crystal	space group	functional	predicted band-gap energy [eV]
Au<sub>4</sub>Cr<sub>3</sub>Ru	I4/mmm, #139	ML-r²SCAN	0.0